Machine-learning estimates, not calculations

Within ML-estimated HSE06, migration of the As interstitial in β-gallium oxide (-1 charge state) is found to have a migration barrier of 0.51 eV.
Within estimated HSE06, a defect pair of interstitial Li and substitutional Mg on the Zr site (Li_i–Mg_Zr) in monoclinic zirconia (P21/c, no. 14) is found to have a binding energy (positive if they attract) (Mg_Zr(0) + Li_i(+1) → Mg_Zr–Li_i(+1)) of 0.53 eV.
A defect pair of substitutional Ta on the Ga site and substitutional Ba on the Ga site (Ta_Ga–Ba_Ga) in IGZO (InGaZnO4) (P2/m, no. 10) (ordered alloy) was studied in ML-estimated HSE06, where its binding energy (positive if they attract) (Ba_Ga(-1) + Ta_Ga(+2) → Ba_Ga–Ta_Ga(+1)) equals 0.85 eV.
As migration by the vacancy mechanism in ZnO (P63mc) (wurtzite, on O's site, paired with a vacancy of O, charge +1) was studied in ML-r²SCAN, where its migration barrier equals 1.91 eV.
Migration of the Ni interstitial in zinc-blende gallium arsenide (+2 charge state) was studied in estimated r²SCAN, where its migration barrier equals 0.64 eV.
Diffusion of the Be_Hf-V_Hf complex in monoclinic hafnium oxide (-6 charge state) was studied in ML-predicted HSE06, where its migration barrier equals 1.89 eV.
Within ML-predicted HSE06, a defect pair of substitutional Y on the Sn site and substitutional C on the O site (Y_Sn–C_O) in α-tin monoxide is found to have a binding energy (positive if they attract) (Fermi level at mid-gap) of 0.07 eV.
Within surrogate HSE06, a defect pair of interstitial H and substitutional Hf on the Ga site (H_i–Hf_Ga) in alpha-gallium nitride is found to have a binding energy (positive if they attract) (Fermi level at mid-gap) of -0.27 eV.
Al on Sc's site next to Y on Sc's site in cubic Sc2O3 (Ia-3) was studied in ML-estimated HSE06 (remark: shallow levels aren't counted), where its transition level below conduction band (+1/0) equals 5.14 eV.
Migration of the B interstitial in zinc-blende gallium antimonide (-1 charge state) was studied in estimated r²SCAN, where its migration barrier equals 0.71 eV.
A defect pair of interstitial Mn and a substitutional Sn dopant (Mn_i–Sn_Ge) in diamond-cubic germanium (Fd-3m, no. 227) was studied in ML-estimated HSE06 (remark: shallow levels aren't counted), where its transition level above valence band (+2/+1) equals 0.22 eV.
A defect pair of substitutional Si on the N site and substitutional P on the Al site (Si_N–P_Al) in 2H-aluminum nitride was studied in ML-HSE06 (remark: shallow levels aren't counted), where its transition level above valence band (+3/+2) equals 0.92 eV.
A defect pair of a substitutional Pt dopant and a substitutional Pd dopant (Pt_Si–Pd_Si) in diamond cubic silicon (Fd-3m, no. 227) was studied in ML-estimated HSE06 (remark: shallow levels aren't counted), where its transition level above valence band (+2/+1) equals 0.06 eV.
Within estimated HSE06, a defect pair of interstitial Fe and interstitial F (Fe_i–F_i) in cubic indium oxide is found to have a binding energy (positive if they attract) (between neutral defects) of 2.22 eV.
Within ML-predicted r²SCAN, migration of the Be interstitial in zinc-blende cadmium telluride (neutral) is found to have a migration barrier of 0.64 eV.
Within ML-predicted HSE06, As on O's site next to a vacancy of O in MgO (Fm-3m) (remark: shallow levels aren't counted) is found to have a transition level above valence band (0/-1) of 4.4 eV.
A defect pair of substitutional Re on the Zr site and substitutional In on the Hf site (Re_Zr–In_Hf) in HZO (HfZrO4) (Pc, no. 7) (ordered alloy) was studied in estimated HSE06, where its binding energy (positive if they attract) (Fermi level at mid-gap) equals 0.43 eV.
A defect pair of substitutional Ca on the B site and substitutional C on the N site (Ca_B–C_N) in h-boron nitride (P63/mmc, no. 194) was studied in ML-predicted HSE06 (remark: shallow levels aren't counted), where its transition level above valence band (+2/+1) equals 0.56 eV.
Within ML-estimated HSE06, K on Si's site next to Sb on Si's site in alpha-quartz SiO2 (P3221) is found to have a binding energy (positive if they attract) (K_Si(-2) + Sb_Si(+1) → K_Si–Sb_Si(-1)) of 2.22 eV.
Within surrogate HSE06, a defect pair of interstitial vanadium and interstitial Co in zinc telluride (ZnTe) (F-43m, no. 216) is found to have a binding energy (positive if they attract) (Co_i(+1) + vanadium_i(+1) → Co_i–vanadium_i(+2)) of 0 eV.
Within surrogate HSE06, a defect pair of substitutional Ga on the O site and substitutional C on the Sn site (Ga_O–C_Sn) in rutile tin dioxide is found to have a binding energy (positive if they attract) (Fermi level at mid-gap) of 3.17 eV.
Within ML-estimated HSE06, a defect pair of substitutional Ti on the W site and substitutional Al on the W site (Ti_W–Al_W) in tungstenite (tungsten disulfide) (P63/mmc, no. 194) (remark: shallow levels aren't counted) is found to have a transition level below conduction band (-1/-2) of 1.02 eV.
Lu on Si's site next to P on Si's site in zinc-blende SiGe (F-43m) (an ordered alloy) was studied in ML-predicted HSE06 (remark: shallow levels aren't counted), where its transition level above valence band (+1/0) equals 0.01 eV.
Within ML-estimated HSE06, a defect pair of substitutional Sb on the C site and substitutional B on the C site (Sb_C–B_C) in 4H-silicon carbide (P63mc, no. 186) is found to have a binding energy (positive if they attract) (between neutral defects) of 3.17 eV.
Within estimated HSE06, Ti migration by the interstitial mechanism in InGaAs2 (P-4m2) (ordered zinc-blende, charge +1) is found to have a migration barrier of 0.99 eV.
Within surrogate HSE06, a defect pair of substitutional Zn on the Si site and substitutional As on the O site (Zn_Si–As_O) in disilicon dinitride oxide (Si2N2O) (Cmc21, no. 36) is found to have a binding energy (positive if they attract) (As_O(+1) + Zn_Si(0) → As_O–Zn_Si(+1)) of 3.75 eV.
Within ML-estimated HSE06, migration of the B interstitial in garnet YAG (+1 charge state) is found to have a migration barrier of 1.23 eV.
Within ML-r²SCAN, H migration by the interstitial mechanism in GeO2 (P3121) (α-quartz, charge -1) is found to have a migration barrier of 0.77 eV.
Within ML-predicted HSE06, a defect pair of interstitial vanadium and a substitutional Si dopant in cubic diamond (carbon) is found to have a binding energy (positive if they attract) (between neutral defects) of 0.7 eV.
A defect pair of substitutional Zn on the La site and substitutional Zn on the Al site (Zn_La–Zn_Al) in rhombohedral lanthanum aluminate was studied in ML-predicted HSE06, where its binding energy (positive if they attract) (Zn_Al(-1) + Zn_La(-3) → Zn_Al–Zn_La(-4)) equals -0.23 eV.
A defect pair of interstitial Li and substitutional Si on the Mo site (Li_i–Si_Mo) in molybdenite (molybdenum disulfide) (P63/mmc, no. 194) was studied in ML-HSE06, where its binding energy (positive if they attract) (Fermi level at the valence band's top) equals 0.28 eV.
A defect pair of a La-site vacancy and substitutional Mg on the La site (V_La–Mg_La) in A-lanthanum oxide was studied in ML-estimated HSE06, where its binding energy (positive if they attract) (between neutral defects) equals -0.21 eV.